To the reader: each result here is what a machine-learned model estimates the named functional would give, not a calculation or measurement. Some random noise has been added.

The pair binding energy (isolated defects minus complex) for neutral defects that estimated HSE06 assigns to a Cr substitutional paired with a Sr substitutional in diamond-cubic Ge (Fd-3m) is 1.4 eV.
Estimated HSE06 pair binding energy (neutral defects, isolated defects minus complex) for the complex formed by a W-for-Ge substitution and a Ru interstitial in zinc blende SiGe (ordered mixed crystal): 1.7 eV.
In this work, the association energy (positive if bound) for neutral defects for a defect pair of interstitial ruthenium and substitutional tantalum on the germanium site in zinc blende Si0.5Ge0.5 (compositionally ordered alloy) at the estimated HSE06 level is about 1.9 eV.
According to estimated HSE06, the Eb (neutral defects, positive means attraction) for the Be–B complex (Be_Si–Bᵢ) in silicon-I equals 3.31 eV.
The estimated HSE06 pairing energy (energy released on pairing) for neutral pair from neutral constituents for C on Ge's site next to Cd on Ge's site in diamond-cubic Ge (Fd-3m) is about 0.7 eV.
For a cluster of one Zn substituted next to a vacancy in diamond-cubic Ge (Fd-3m) after capturing interstitial Ti, the sequential binding energy (energy with which the preformed neutral cluster holds one further neutral interstitial) expected from estimated HSE06 is 2.8 eV.
Using estimated HSE06, we find that the binding energy (positive if they attract) (between neutral defects) for a complex of a Ti interstitial and an Al interstitial in Ge is about 1.0 eV.
In the estimated HSE06 description of an antimony-for-germanium substitution neighboring palladium in an interstitial position in zincblende SiGe (chemically ordered alloy), the pair binding energy (neutral pair from neutral constituents, positive if bound) is 0.4 eV.
Going by estimated HSE06, the capture energy (drop in energy on adding one neutral interstitial to the neutral cluster) for the Al interstitial trapped by a vacancy decorated with two B on adjacent substitutional sites in diamond-cubic Ge (Fd-3m) should be about 6.0 eV.
The estimated HSE06 data give the binding energy of the complex for neutral defects (energy cost of separating the pair) for the Bi–Zn complex (Bi_Ge–Zn_Ge) in diamond-cubic Ge (Fd-3m) as about 1.73 eV.
The estimated HSE06 functional places the Eb for neutral pair from neutral constituents (> 0 is attractive) for a vacancy of Si next to Ti on Si's site in diamond cubic Si (Fd-3m) at 3.10 eV.
Within estimated HSE06, the total vacancy-dopant binding energy for a dopant-vacancy complex of composition MgBeV in diamond-cubic Ge (Fd-3m) (remark: all defects neutral) comes to about 2.4 eV.
Estimated binding energy (positive if they attract) (between neutral defects) for the molybdenum-zirconium pair (Mo$_\text{Si}$–Zr$_\text{Si}$) in silicon (estimated HSE06): 2.48 eV.
With exchange and correlation described by estimated HSE06, the association energy for neutral defects (energy cost of separating the pair) for an interstitial Au atom paired with a W substitutional in Si is about 3.1 eV.
The estimated HSE06 value of the binding energy (positive if they attract) (between neutral defects) for a Sb(Si)-Pd(i) pair in zinc-blende Si0.5Ge0.5 (F-43m, ordered alloy structure) is 0.3 eV.
The short answer is that the estimated HSE06 trapping energy (energy released when the neutral cluster binds one more neutral interstitial) for the Mn_i defect trapped by a dopant-vacancy complex of composition TeV in diamond-cubic Ge is about 3.16 eV.
Here the binding energy (positive if they attract) (between neutral defects) for Ta substituting for Si complexed with a Ni interstitial defect in zincblende GeSi (chemically ordered alloy) is given by estimated HSE06 as 1.1 eV.
With the estimated HSE06 functional, the binding energy Eb for neutral pair from neutral constituents (positive if bound) for a nearest-neighbor F_i–Y_Ge pair in zincblende SiGe (F-43m, cubic, ordered alloy phase) works out to 2.18 eV.
